Calculated results with some random noise added

HfO2 (Pca21), O vacancy beside Sr in place of one Hf atom; approximate HSE06; pair binding energy for a Fermi level at mid-gap 2.21 eV